Surrogate-model predictions

ML-estimated r2SCAN+rVV10 run on tetragonal Cr5B3(001)/cubic Nb3Au(100) interface finished: work of separation = 5.38 J/m²
ML-estimated r2SCAN+rVV10 run on orthorhombic RuB2(100)/tetragonal V3S(101) interface finished: work of separation = 3.7 J/m²
ML-estimated r2SCAN+rVV10 run on hexagonal CoSn(0001)/trigonal Ti3O(0001) interface finished: work of separation = 5.11 J/m²
ML-estimated r2SCAN+rVV10 run on SnO2(101)–Tl(0001) interface (remark: this method failed a lab check: a work of adhesion's change between two substrates) finished: work of separation = 1.13 J/m²
ML-estimated r2SCAN+rVV10 run on cubic YB12(110)/orthorhombic GeSe(001) interface (remark: this method failed a lab check: work of separation) finished: work of separation = 1.2 J/m²
ML-estimated r2SCAN+rVV10 run on hexagonal Ti(0001)/monoclinic TiO(001) interface finished: work of separation = 3.58 J/m²
ML-estimated r2SCAN+rVV10 run on cubic Pt(100)/tetragonal Hf3Ge(100) interface finished: work of separation = 5.96 J/m²
ML-estimated r2SCAN+rVV10 run on Pnma Co2Si(101) on P63/mmc Mg(0001) finished: work of separation = 2.82 J/m²
ML-estimated r2SCAN+rVV10 run on cubic FeNi3(111)/hexagonal TaGe2(0001) interface finished: work of separation = 3.87 J/m²
ML-estimated r2SCAN+rVV10 run on tetragonal La2BiO2(101)/tetragonal Hf3Si2(111) interface finished: work of separation = 2.12 J/m²
ML-estimated r2SCAN+rVV10 run on cubic Co2FeAl(110)/hexagonal WC(10-10) interface finished: work of separation = 4.66 J/m²
ML-estimated r2SCAN+rVV10 run on rhombohedral Y2C(10-14)/rhombohedral Ni3Se2(10-11) interface finished: work of separation = 2.22 J/m²
ML-estimated r2SCAN+rVV10 run on hexagonal Ti3Al(0001)/tetragonal In(101) interface finished: work of separation = 2.54 J/m²
ML-estimated r2SCAN+rVV10 run on P63/mmc Hf(0001) on Im-3m V(111) finished: work of separation = 4.17 J/m²
ML-estimated r2SCAN+rVV10 run on cubic Nb3Pt(110)/orthorhombic Y3TaO7(100) interface (remark: this method failed a lab check: work of separation) finished: work of separation = 2.56 J/m²
ML-estimated r2SCAN+rVV10 run on BeAl2O4(101)–CuAu(101) interface (remark: this method failed a lab check: a work of adhesion's change between two substrates) finished: work of separation = 1.1 J/m²